Machine-learning estimates, not calculations

With ML-r2SCAN+rVV10, we obtain for zinc(0001) in contact with strontium hafnate (001) (remark: this method failed a lab check: a work of adhesion's change between two substrates) an interfacial cleavage energy of 0.83 J m-2.
With ML-r2SCAN+rVV10, we obtain for monoclinic niobium diantimonide (001) with an antifluorite dirhodium phosphide (111) overlayer a work of separation (WoS) of 3.11 J m-2.
With ML-r2SCAN+rVV10, we obtain for tetragonal AlInP₂(100) [zincblende (110)] with a hexagonal Nb₃Se₄(101̄0) overlayer (remark: this method failed a lab check: work of separation) a work of separation (WoS) of 1.06 J m-2.
With ML-r2SCAN+rVV10, we obtain for C-type holmium oxide (110) with a β-W(110) overlayer (remark: this method failed a lab check: work of separation) a work of separation (WoS) of 2.54 J m-2.